Predictions of a model fitted to DFT for materials that may not exist:

We ran ML-hybrid DFT (HSE06) on RbSn2O3(OLi)3 [Cm] and found that its estimated energy band gap is 4.42 eV.
When the Sr0.5Pb0.5ZrO3/BaZrO3 heterojunction, pseudomorphic on SrSnO3(001) is calculated with an ML model of a dielectric-dependent hybrid + spin-orbit coupling (remark: this method failed a lab check), the conduction-band edge of the second layer above that of the first layer is -0.24 eV.
We ran ML-r2SCAN+rVV10 on Si3As2S3 [I222] and found that its E_f is -0.41 eV per atom.
When In2RuMoSe6 [R-3m] is calculated with ML-r2SCAN+rVV10, the K_0 is 50.2 GPa.
We ran ML-r2SCAN+rVV10 with HSE06 band edges on N on S's site in Ag3SbS3 [P212121] (in the growth that favours it most) (remark: further charges may be stable) and found that its defect formation energy with E_F halfway between the VBM and CBM is 2.96 eV.
When a (11-20)-oriented surface of Sc2Mn3Cu9Al7 [P-6] is calculated with ML-DFT (r2SCAN), the E_surf is 1.64 J m⁻².
When DyMoO4Cl [C2/m] is calculated with ML-DFT (r2SCAN), the electronic dielectric constant is 3.48.
When the a-HfO2–Mo3Lu interface, interfacial oxygen 7 nm⁻² is calculated with ML-DFT (r2SCAN) (remark: a learned potential made the glass; this method failed a lab check), the effective work function is 3.68 eV.
We ran ML-hybrid DFT (HSE06) on RaPt2O3 [Immm] and found that its estimated energy band gap is 1.53 eV.
We ran ML-r2SCAN+rVV10 on amorphous 62.7ZrO2-18.3La2O3-18.9HfO2 (mol%) (remark: a learned potential made the glass) and found that its formation energy E_f is -3.73 eV per atom.
When TiNb4B6 [Cmmm] is calculated with ML-DFT (r2SCAN), the E_f is -0.91 eV per atom.
We ran ML-DFT (r2SCAN) on a (1 1 1)-oriented surface of NaCrTi6N8 [Fm-3m] and found that its E_surf is 2.17 J m⁻².